Properties predicted by machine learning for real and hypothetical materials.

* amorphous Si95B5 oxynitride with 14% N: ML-r2SCAN with HSE06's shift (remark: a learned potential made the glass; this method failed a lab check) predicted Tauc gap 6.19 eV